a crystalline HfTa gate electrode on Al2O3, with 4.5 O/nm² at the interface was studied in ML-r2SCAN (remark: a learned potential made the glass; this method failed a lab check), where its metal gate effective work function equals 3.72 eV. Within ML-r2SCAN, rhombohedral Sr2La3Sc5Cu5Ag5 [R-3m, rhombohedral] is found to have an electrical resistivity at 300 K of 102 μΩ·cm. Within ML-r²SCAN+rVV10, double-layer SnSb2Te4 (remark: this method failed a lab check) is found to have a work of separation W_sep of 0.326 J/m2. Sc2PtPd [Amm2] was studied in ML-r2SCAN, where its E_form equals -1.12 eV atom⁻¹. Within ML-r2SCAN, Li2Sc3Co3Ag4O12 [R3] is found to have an electronic contribution to the dielectric constant of 6.71. tetragonal BaZnGeP2 [P4_2mc, tetragonal] (temperature: 300) was studied in ML-r2SCAN, where its isotopically pure average lattice thermal conductivity at room temperature (r2SCAN, BTE) equals 2.18 W/(m·K). amorphous Ag24Si36Te24Se16 was studied in ML-r2SCAN (remark: a learned potential made the glass), where its low-frequency dielectric constant equals 17.9. monoclinic Mg3ZnCd4WO11 [Pc, monoclinic] was studied in ML-r2SCAN, where its me* equals 0.34 m₀. rhombohedral Na3K5Cl8 (sodium potassium chloride) [R-3m, rhombohedral] was studied in ML-r²SCAN+rVV10, where its effective hole mass equals 3.8 m₀. Within ML-r²SCAN+rVV10 with HSE06 band edges, Pmmn Cu3Al(100) on R3m InGaZnO4(11-20) (remark: this method failed a lab check) is found to have an Ec − EF at the interface of 0.05 eV. a Bi3Ba gate electrode on ZrO2 was studied in ML-r2SCAN (remark: a learned potential made the glass; this method failed a lab check), where its metal gate effective work function equals 3.70 eV. Within ML-r²SCAN+rVV10, amorphous Zr56W20Hf12Si12 oxide (remark: a learned potential made the glass) is found to have a gravimetric density of 5.74 g/cm^3. Within ML-r²SCAN+rVV10, tetragonal Li6Cd5SnAs4 (lithium cadmium tin arsenide) [I-4, tetragonal] is found to have a static k value of 22.4. tetragonal TaCu3Ni2BRu4 [P4/mmm, tetragonal] was studied in ML-r2SCAN, where its predicted E_gap equals 0.00 eV. bilayer Pb3As2Te6 was studied in ML-r²SCAN+rVV10 (remark: this method failed a lab check), where its work of separation W_sep equals 0.349 J/m2. Within ML-r²SCAN+rVV10, single-layer BiOBr in contact with Ir(110) is found to have a work per unit area to rigidly separate the interface of 0.76 J/m2. Within ML-r²SCAN+rVV10 with HSE06 band edges, a cubic AuZn(100)/trigonal CaZn2P2(0001) Schottky contact (remark: this method failed a lab check) is found to have an Ec − EF at the interface of 0.92 eV. double-layer NbCoSe4 was studied in ML-r²SCAN+rVV10 (remark: this method failed a lab check), where its work of separation W_sep equals 0.357 J/m2. Within ML-r2SCAN, the (001) surface of CGe2 [Cmce] is found to have a workfunction of 4.73 eV. Within ML-r2SCAN, a dilute La solute in Ir [P63/mmc] is found to have a heat of solution with respect to the pure elemental solute of 1.67 eV. a β-Al0.25In0.5Ga1.25O3/β-AlInxGa1−xO3 (x = 0.25) heterostructure grown on β-Al0.5Ga1.5O3(−201) was studied in an ML model of a dielectric-dependent hybrid + spin-orbit coupling (remark: this method failed a lab check), where its VBO (β-Al0.25In0.5Ga1.25O3 − β-AlIn0.25Ga0.75O3) equals 0.46 eV. Within ML-r²SCAN+rVV10, rhombohedral NaLiPb2Br6 (sodium lithium lead bromide) [R3, rhombohedral] is found to have a compression modulus of 21.8 GPa. Within ML-r²SCAN+rVV10, single-layer BiOBr in contact with VS2 is found to have a work per unit area to rigidly separate the interface of 0.25 J/m2. monoclinic AlSi23O48 [C2, monoclinic] was studied in ML-HSE06, where its predicted E_gap equals 0.91 eV.